Estimated by a model fitted to DFT

When Si on Ga's site next to interstitial Li in zinc-blende GaSb is calculated with surrogate HSE06, the binding energy associated with Si_Ga(+1) + Li_i(+1) → Si_Ga–Li_i(+2) is -0.28 eV.